| formula | symmetry | method | formation energy from the elements [eV per atom] |
|---|---|---|---|
| Er$_{3}$Zr$_{2}$Sc$_{2}$Nb$_{3}$N$_{10}$ | P3 | ML-r²SCAN | -1.81 |